Compound  Method  Remark  Result
a-Zr0.9Ti0.1O2/4H-SiC  ML-r²SCAN with hybrid band edges  a learned potential made the glass; this method failed a lab check  conduction band offset (Zr0.9Ti0.1O2 relative to 4H-SiC) 0.15 eV
a-Al0.5Zr0.5O1.27N0.32/GaN  ML-r²SCAN with hybrid band edges  a learned potential made the glass; this method failed a lab check  conduction band offset (Al0.5Zr0.5O1.27N0.32 relative to GaN) 1.37 eV
a-Sc0.8Tm0.2O1.09N0.27/4H-SiC  ML-r²SCAN with hybrid band edges  a learned potential made the glass; this method failed a lab check; 4f levels left out  conduction band offset (Sc0.8Tm0.2O1.09N0.27 relative to 4H-SiC) 0.19 eV
a-Ti0.7Sc0.3O1.13N0.48/4H-SiC  ML-r²SCAN with hybrid band edges  a learned potential made the glass; this method failed a lab check  conduction band offset (Ti0.7Sc0.3O1.13N0.48 relative to 4H-SiC) -0.80 eV
a-Sc0.7Zr0.3O1.2N0.3/GaAs  ML-r²SCAN with hybrid band edges  a learned potential made the glass; this method failed a lab check  conduction band offset (Sc0.7Zr0.3O1.2N0.3 relative to GaAs) 1.46 eV
amorphous Si0.6Dy0.4O1.54N0.17 on Ge  ML-r²SCAN with hybrid band edges  a learned potential made the glass; this method failed a lab check; 4f levels left out  conduction band offset (Si0.6Dy0.4O1.54N0.17 relative to Ge) 3.38 eV
a-Ta0.6Dy0.4O2.1/SiGe  ML-r²SCAN with hybrid band edges  a learned potential made the glass; this method failed a lab check; 4f levels left out  conduction band offset (Ta0.6Dy0.4O2.1 relative to SiGe) 1.48 eV
a-Dy2Si2O7/GaN  ML-r²SCAN with hybrid band edges  a learned potential made the glass; this method failed a lab check; 4f levels left out  conduction band offset (Dy2Si2O7 relative to GaN) 2.78 eV
a-HoTaO4/GaN  ML-r²SCAN with hybrid band edges  a learned potential made the glass; this method failed a lab check; 4f levels left out  conduction band offset (HoTaO4 relative to GaN) 1.60 eV
a-Sr0.5Ta0.5O1.07N0.46/GaN  ML-r²SCAN with hybrid band edges  a learned potential made the glass; this method failed a lab check  conduction band offset (Sr0.5Ta0.5O1.07N0.46 relative to GaN) 1.48 eV
amorphous Mg0.7La0.3O1.15 on monolayer MoS2  ML-r²SCAN with hybrid band edges  a learned potential made the glass; this method failed a lab check  conduction band offset (Mg0.7La0.3O1.15 relative to MoS2) 3.42 eV
a-Dy2Ga2O5/GaN  ML-r²SCAN with hybrid band edges  a learned potential made the glass; this method failed a lab check; 4f levels left out  conduction band offset (Dy2Ga2O5 relative to GaN) 0.83 eV